Estimated by a model fitted to DFT

cubic TmMg (110) on top of cubic Ta (110)
functional: ML-predicted r2SCAN+rVV10
separation work: 3.14 J/m^2